Surrogate-model predictions for materials that may not exist (not calculations):

the LaY3Hf3Pt4(001) surface (space group Pm) was studied in ML-RPBE, where its ΔE_COOH* (RPBE) equals -2.33 eV.
Within an ML model of the study of adsorption in HSE06 (starting from r2SCAN's structures), the RuV2Ir2(001) surface (space group I4/mmm) is found to have a CO adsorption energy (HSE06) of -1.80 eV.
Within ML-r²SCAN, the (110) surface of TbMgCo4 (space group F-43m) is found to have an E_ads(F) from r2SCAN of -2.42 eV.
the YZr2Ca(101) surface (space group Cmcm) was studied in an ML model of the study of adsorption in HSE06 (starting from r2SCAN's structures), where its CO adsorption energy (HSE06) equals -3.37 eV.
the ordered Ge2As3Pt4Se1.2S1.8(001) surface (space group Amm2) was studied in an ML model of the study of adsorption in HSE06+D4 (starting from r2SCAN's structures), where its H* adsorption energy ΔE_ads (hybrid DFT, HSE06+D4) equals -0.38 eV.
the Ti3SnC2(010) surface (space group Fmm2) was studied in ML-r²SCAN, where its E_ads(H) from r2SCAN equals -0.66 eV.
Within ML-RPBE, the (010) surface of TaNb2Ni (space group Cmmm) is found to have a ΔE_CO* (RPBE) of -2.28 eV.
Within ML-RPBE, the HfZrFeNi(110) surface (space group F-43m) is found to have a DFT (RPBE) adsorption energy for H* of -0.77 eV.
Within ML-BEEF-vdW, on RPBE's structures, the LaMg3CrNi3B16(112) surface (space group Cm) is found to have an energy of adsorption E_ad of hydrogen at the BEEF-vdW level of -0.80 eV.
the NiPdNbTe3(100) surface (space group P21/m) was studied in ML-RPBE, where its ΔE_CO* (RPBE) equals -0.18 eV.
the FeIr7(111) surface (space group Fm-3m) was studied in an ML model of the study of adsorption in HSE06 (starting from r2SCAN+rVV10's structures), where its CO adsorption energy (HSE06) equals -2.25 eV.
the CsCo2P2(103) surface (space group I4/mmm) was studied in ML-r²SCAN, where its E_ads(Cl) from r2SCAN equals -1.75 eV.
the Y3ZrSc8Te10S(100) surface (space group P1) was studied in ML-RPBE, where its ΔE_OH* (RPBE) equals -1.92 eV.
the Zr2Fe3Ge4Ir(011) surface (space group Cccm) was studied in an ML model of the study of adsorption in HSE06 (starting from r2SCAN's structures), where its HSE06 adsorption energy of H equals -0.60 eV.
Within ML-r²SCAN, the SrInBi(011) surface (space group Pnma) is found to have an E_ads(F) from r2SCAN of -2.10 eV.
the Au4Ge2Bi3(010) surface (space group P-1) was studied in ML-RPBE, where its DFT (RPBE) adsorption energy for N* equals 1.52 eV.
Within an ML model of the study of adsorption in HSE06+D4 (starting from r2SCAN's structures), the CsTi2TaS6(10-11) surface (space group P-62m) is found to have a N* adsorption energy ΔE_ads (hybrid DFT, HSE06+D4) of 0.25 eV.
the Te2P2Bi(011) surface (space group Cmmm) was studied in ML-RPBE, where its DFT (RPBE) adsorption energy for H* equals 0.13 eV.
Within an ML model of the study of adsorption in HSE06+D4 (starting from r2SCAN's structures), the LiMgAlP2(001) surface (space group P-4m2) is found to have an OH adsorption energy (HSE06+D4) of 0.13 eV.
Within ML-RPBE, the (0001) surface of ScGa2Cu3Ni9Au (space group R-3m) is found to have a DFT (RPBE) adsorption energy for H* of -0.38 eV.
the Ti5Cd4C3(0001) surface (space group R-3m) was studied in an ML model of the study of adsorption in HSE06 (starting from r2SCAN's structures), where its HSE06 adsorption energy of O equals 1.45 eV.
the Ag2VIr5B2(100) surface (space group P4/mbm) was studied in ML-RPBE, where its DFT (RPBE) adsorption energy for H* equals -0.64 eV.
the Au3TlF7(100) surface (space group Cm) was studied in ML-RPBE, where its DFT (RPBE) adsorption energy for C* equals 4.12 eV.
the Sb3Bi2S2(100) surface (space group C2/m) was studied in an ML model of the study of adsorption in HSE06 (starting from r2SCAN's structures), where its HSE06 adsorption energy of O equals 0.99 eV.
Within ML-RPBE, the Sc2SbSe(0001) surface (space group P-6m2) is found to have a DFT (RPBE) adsorption energy for H* of -0.76 eV.
The (0001) surface of Pd3Tl2Te2 (space group R-3m) was studied in an ML model of the study of adsorption in HSE06+D4 (starting from r2SCAN's structures), where its O* adsorption energy ΔE_ads (hybrid DFT, HSE06+D4) equals 1.99 eV.
Within an ML model of the study of adsorption in HSE06 (starting from r2SCAN's structures), the Na2Ni12Sb7(10-10) surface (space group P-6) is found to have a CO adsorption energy (HSE06) of -1.88 eV.
Within ML-RPBE, the TiZnIn2(111) surface (space group P4/mmm) is found to have a DFT (RPBE) adsorption energy for N* of -0.87 eV.
Within ML-r²SCAN, the (10-14) surface of UMoN2 (space group R-3m) is found to have an E_ads(H) from r2SCAN of -0.43 eV.
the Ir2AgP2(103) surface (space group I4/mmm) was studied in ML-RPBE, where its ΔE_OH* (RPBE) equals -0.22 eV.
Within ML-r²SCAN, the (001) surface of NbNi2 (space group Cmcm) is found to have an E_ads(F) from r2SCAN of -1.59 eV.
the SrPd2Sn(10-11) surface (space group P63/mmc) was studied in ML-r²SCAN, where its adsorption energy of H2O calculated with the r²SCAN functional equals -0.79 eV.